Sb₂O₅ in Cmcm
functional: ML-HSE06 hybrid DFT
predicted band gap: 2.27 eV

Si₂B₁₁P in Cm
functional: ML-HSE06 hybrid DFT
predicted band gap: 2.62 eV

CoSi/c-BN(001) interface
functional: ML-r2SCAN meta-GGA
interface energy per unit area: 4.41 J/m²

TaCl₅ in C2/c
functional: ML-r2SCAN and r2SCAN+rVV10
static dielectric constant ε0: 6.00

BaGe₂P₂ in P4₂mc, phosphorus-site carbon
functional: ML-HSE06 hybrid DFT
remark: further charges may be stable
(0/1-) acceptor level above the valence band: 0.26 eV

NiSi₂(111)–1L-TiS₃ interface
functional: ML-r2SCAN+rVV10
unrelaxed W_sep: 0.62 J/m²

Pa(SO₄)₂Cl in P3̄m1
functional: ML-r2SCAN meta-GGA
electron band mass: 4.3 m_0

C₂₀H₂₄CuN₁₈Mg₈ in P1̄
functional: ML-r2SCAN+rVV10
predicted band gap: 1.53 eV

crystalline MoTiN2 on amorphous HfO2
functional: ML-r2SCAN meta-GGA
remark: a learned potential made the glass; this method failed a lab check
Φm,eff: 3.83 eV

Si₄H₆DyFO₆(111̄) surface in C2/m, from the bulk band edges
functional: ML-r2SCAN+rVV10
remark: 4f levels left out
IP: 7.81 eV

Mg₂Tl₂Se₅ bilayer
functional: ML-r2SCAN+rVV10
remark: this method failed a lab check
work of separation: 0.284 J/m²

Sr-terminated SrHfO₃(101) (orthorhombic perovskite type)–Sb(0001) interface
functional: ML-r2SCAN+rVV10 with HSE06 band edges
Schottky barrier Φn: 3.75 eV

GeS(100) (Pnma)/CdZnTe₂(100) (P4̄m2) [zincblende (110)]
functional: ML-r2SCAN+rVV10 with HSE06 band edges
ΔEv (film relative to the substrate): 0.25 eV

SrTeSiO4 in P212121
functional: ML-r2SCAN meta-GGA
ε_inf: 3.56

Pm-3m TiRu(100) on I4/mcm Ir3Si(101)
functional: ML-r2SCAN+rVV10
remark: this method failed a lab check
work of separation: 5.54 J/m²

NaAgRhF₅ in C2/c
functional: ML-r2SCAN meta-GGA
hole mass: 5.6 m_0

Zr/InAlP₂(001) interface
functional: ML-r2SCAN meta-GGA
interface energy per unit area: -1.80 J/m²

NaNi₆O₇ in R3̄
functional: ML-r2SCAN meta-GGA
G: 92 GPa

film of a-Pr₀.₉Zr₀.₁O₀.₉₄N₀.₄ on 4H-SiC
functional: ML-r2SCAN with hybrid band edges
remark: a learned potential made the glass; this method failed a lab check; 4f levels left out
CBO (insulator relative to the semiconductor): -0.44 eV

IrZn₂Sn(113) surface in P4/mmm
functional: an ML model of the study of adsorption in HSE06+D4 (starting from r2SCAN's structures)
HSE06+D4 adsorption energy of sulfur: -1.24 eV

Li₃Sr₂TaO₆(100) surface in Fddd
functional: ML-r2SCAN meta-GGA
IP: 4.37 eV

SrHfO₃–K₀.₅Ag₀.₅NbO₃ heterointerface, coherently strained to (001)-oriented KNbO₃
functional: an ML model of a dielectric-dependent hybrid with spin–orbit coupling
remark: this method failed a lab check
ΔEv (first layer relative to the second layer): -0.76 eV

NASICON-type NaZr₂(AsO₄)₃, neutral zirconium vacancy, Zr-rich
functional: ML-r2SCAN meta-GGA
defect formation enthalpy ΔHf: 16.49 eV

melt-quenched amorphous Si₁₉.₇Zr₁₀.₈B₃.₄O₆₆.₁
functional: ML-r2SCAN with HSE06's shift
remark: a learned potential made the glass; this method failed a lab check
predicted E_Tauc: 5.81 eV